Approximate values from a learned model for real and hypothetical materials:

With ML-r²SCAN+U, we obtain for Ba1 Co3 F28 P4 (space group #36) a m$_h$* of 46 m_e.
Calculations on V25Cu3Ge3S32O9 (space group P2) with ML-r²SCAN+U yield a m$_h$* of 8 m_e.
Calculations on C$_{12}$H$_{16}$S$_2$ (space group #7) with ML-r²SCAN+rVV10 yield a m$_h$* of 6 m_e.
With ML-r²SCAN+rVV10, averaged at 300 K, we obtain for Sr$_3$Al$_2$O$_6$ (tristrontium aluminate) (space group #139) an avg. m$_h$* of 1.2 m_e.
With ML-r²SCAN, averaged at 300 K, over all directions, we obtain for CdGa$_2$O$_4$ (cadmium gallium oxide) (space group #82) an avg. m$_h$* of 5 m_e.
With ML-r²SCAN, we obtain for Ca2 Cu3 P8 Y3 Zn4 (space group #2) a m$_h$* of 0.4 m_e.
With ML-r²SCAN+rVV10, we obtain for SnSbTeSI (space group R-3m) a m$_h$* of 0.4 m_e.
Calculations on Br2 Se1 Te1 Tl2 (space group #8) with ML-r²SCAN+rVV10 yield a m$_h$* of 0.7 m_e.
Calculations on Ca1 Hg1 P2 Zn1 (space group #36) with ML-r²SCAN+rVV10 yield a m$_h$* of 0.4 m_e.
With ML-r²SCAN, we obtain for ScHfTa2Nb2O3N7 (space group Cm) a m$_h$* of 1.5 m_e.
With ML-r²SCAN+rVV10, we obtain for Bi2 S1 Se2 (space group #166) a m$_h$* of 0.4 m_e.
With ML-r²SCAN, we obtain for Cu15AuSi8Se16S8 (space group P1) a m$_h$* of 1.4 m_e.
Calculations on Ba2Ag2TeSF2 (space group P4mm) with ML-r²SCAN yield a m$_h$* of 0.8 m_e.
Calculations on Sr3Tm4Lu2O12 (space group P63/m) with ML-r²SCAN yield a m$_h$* of 3.0 m_e.
Calculations on Hf1 Mn1 S3 (space group #113) with ML-r²SCAN+rVV10 yield a m$_h$* of 1.9 m_e.
With ML-r²SCAN+rVV10, we obtain for MnSb2Se4 (space group R-3m) a m$_h$* of 0.6 m_e.
Calculations on Br1 Cl1 F2 Rb4 (space group #74) with ML-r²SCAN+rVV10 yield a m$_h$* of 4 m_e.
Calculations on BaLa2In6Te4S9 (space group Cmce) with ML-r²SCAN+rVV10 yield a m$_h$* of 1.2 m_e.
With ML-r²SCAN, we obtain for Be1 Nb1 O4 Rb1 (space group #33) a m$_h$* of 5 m_e.
Calculations on Al1 Hf1 Li4 O7 Sb1 (space group #2) with ML-r²SCAN yield a m$_h$* of 1.7 m_e.
With ML-r²SCAN+rVV10, we obtain for Br6 Po1 Ru1 (space group #166) a m$_h$* of 5 m_e.
With ML-r²SCAN+rVV10, we obtain for Cs1 F1 O2 Te1 (space group #8) a m$_h$* of 2.1 m_e.
With ML-r²SCAN, we obtain for Ba3Y2BO3F9 (space group P2) a m$_h$* of 13 m_e.
With ML-r²SCAN, we obtain for F5 Ir1 Na1 (space group #15) a m$_h$* of 7 m_e.
With ML-r²SCAN, we obtain for Cl2 O1 Pa1 (space group #55) a m$_h$* of 48 m_e.
With ML-r²SCAN, we obtain for BaGaSi4Ge3N11 (space group P21/m) a m$_h$* of 2.3 m_e.
Calculations on H6 In3 O12 Rb3 Y2 (space group #15) with ML-r²SCAN yield a m$_h$* of 9 m_e.
Calculations on Ba2 Bi2 Ge1 (space group #14) with ML-r²SCAN+rVV10 yield a m$_h$* of 0.6 m_e.
With ML-r²SCAN+rVV10, we obtain for C11H18O3 (space group P21) a m$_h$* of 13 m_e.
Calculations on CsBaCaBe4ZnAs5 (space group P1) with ML-r²SCAN+rVV10 yield a m$_h$* of 0.5 m_e.
With ML-r²SCAN+rVV10, we obtain for Al1 As2 Cs1 S1 Se6 (space group #5) a m$_h$* of 1.6 m_e.
Calculations on Ag2 Ba1 Br4 Cl2 Pb1 (space group #2) with ML-r²SCAN+rVV10 yield a m$_h$* of 1.9 m_e.